Estimates, from a fitted model

For each compound: ML-estimated total thermal conductivity [W m⁻¹ K⁻¹]; ML-estimated formation energy [eV/atom]; ML-estimated shear modulus [GPa]
ZnAgS<sub>2</sub> (zinc silver sulfide), 1.5, -0.54, 19.2
intermetallic TbFeOs<sub>3</sub>, 8.0, -0.13, 90
TlRhSe2, 1.4, -0.45, 25.6
YbZn2Bi2, 1.9, -0.41, 19.4
CsCoP (cesium cobalt phosphide) [P6<sub>3</sub>/mmc, #194], 5.0, -0.50, 15.7
CeCo4Ni12, 35, -0.14, 75
NaYb<sub>0.6</sub>Y<sub>0.4</sub>F<sub>4</sub> (sodium ytterbium yttrium fluoride), 2.5, -3.93, 35.2
Sn<sub>2</sub>Be<sub>2</sub>MnRbP<sub>5</sub>, 2.9, -0.36, 35.1
intermetallic Ca<sub>3.5</sub>La<sub>0.5</sub>Bi<sub>3</sub>, 1.0, -1.00, 23.3
MgKAsO4, 2.4, -2.26, 26.9
Al<sub>0.23</sub>Sc<sub>0.77</sub>N (aluminum scandium nitride) [P6<sub>3</sub>mc, #186], 9, -1.98, 126
K<sub>0.2</sub>Cs<sub>0.8</sub>Cl (potassium cesium chloride), 0.69, -2.29, 8.9
InBiTe3, 0.56, -0.27, 14.6
Fe1.8Mg0.2SiO4, 2.9, -2.29, 55
V2TeO6, 1.9, -2.03, 44.9
PbTl2Hf2, 10, -0.14, 32.1
Cd<sub>2</sub>CoNiS<sub>4</sub> (cadmium cobalt nickel sulfide), 1.9, -0.58, 21.6
BaGa<sub>3.95</sub>Al<sub>0.05</sub>Se<sub>7</sub> (barium gallium aluminum selenide), 0.61, -1.07, 21.0
Ba<sub>0.3</sub>Sr<sub>0.7</sub>TiO<sub>3</sub> (barium strontium titanium oxide), 4.3, -3.46, 94
TmRuSb (thulium ruthenium antimonide), 12, -0.78, 53
Gd<sub>2</sub>Cu<sub>2</sub>O<sub>5</sub> (gadolinium copper oxide), 3.0, -2.46, 50.0
Se<sub>4</sub>AsRh<sub>4</sub>, 3.6, -0.42, 46.2
Sc<sub>0.98</sub>V<sub>0.02</sub>NiSb (scandium vanadium nickel antimonide), 7.0, -0.95, 62
CuMn<sub>1.12</sub>Sn<sub>0.88</sub>O<sub>4</sub> (copper manganese tin oxide), 3.9, -1.67, 54
Nd6SPBrO10, 1.7, -3.45, 49.7
CI<sub>0.25</sub>Cl<sub>1.75</sub>O, 1.3, -0.50, 3.88
PdCoMgBa<sub>4</sub>O<sub>8</sub>, 1.4, -2.39, 46.8
Li<sub>3</sub>YIn<sub>2</sub>Se<sub>6</sub> (lithium yttrium indium selenide), 1.4, -1.27, 18.3
EuFe<sub>5</sub>As<sub>3</sub> (europium iron arsenide), 3.1, -0.40, 47.1
Cs<sub>2</sub>AsF<sub>7</sub>, 0.9, -2.67, 5.7
Ag<sub>2</sub>Y<sub>2</sub>Sr<sub>4</sub>P<sub>10</sub>O<sub>25</sub>, 1.5, -2.73, 27.4
CsCdBi, 1.0, -0.37, 10.2